Estimates for ideal, clean interfaces

Q: What does ML-r2SCAN+rVV10 give for P2/c ScTaO4(010) on Pnma AlO2H(100)?
A: The work of separation is 0.56 J/m².

Task: estimate the ML-r2SCAN+rVV10 result for NbIr(100) [P4/mmm]/ZrS(001) [P4/nmm].
Answer: work of separation 2.27 J/m²

Task: estimate the ML-r2SCAN+rVV10 result for Si(100) [Fd-3m]/Cu₂ZnGeTe₄(001) [I-4].
Answer: work of separation 1.6 J/m²

Q: What does ML-r2SCAN+rVV10 give for TiRe(110) [Pm-3m]/Ni₃S₂(21-31) [R32]?
A: The work of separation is 3.34 J/m².

Q: What does ML-r2SCAN+rVV10 give for TaN(10-10) [P-62m]/K₂S(111) [Fm-3m] (remark: this method failed a lab check: work of separation)?
A: The work of separation is 1 J/m².

Q: What does ML-r2SCAN+rVV10 give for Ag₂MoO₄(110) [Fd-3m]/NaCl(110) [Fm-3m]?
A: The work of separation is 0.7 J/m².

Q: What does ML-r2SCAN+rVV10 give for P63mc MoN(10-10) on I-42d CuInS2(110) (remark: this method failed a lab check: work of separation)?
A: The work of separation is 1.82 J/m².

Task: estimate the ML-r2SCAN+rVV10 result for W(111) [Im-3m]/Pd₄Se(001) [P-42₁c].
Answer: work of separation 5.07 J/m²

Task: estimate the ML-r2SCAN+rVV10 result for Mg₃NF₃(100) [Pm-3m]/VFeSb(110) [F-43m].
Answer: work of separation 1.09 J/m²

Task: estimate the ML-r2SCAN+rVV10 result for TiGa₃(112) [I4/mmm]/Mo(110) [Im-3m].
Answer: work of separation 4.4 J/m²

Task: estimate the ML-r2SCAN+rVV10 result for Pm-3m HfIr3(100) on P42/mnm SnO2(100) (remark: this method failed a lab check: work of separation).
Answer: work of separation 3.24 J/m²

Task: estimate the ML-r2SCAN+rVV10 result for BaSb₂O₆(10-11) [P-31m]/ZrO₂(110) [Pca2₁].
Answer: work of separation 1.76 J/m²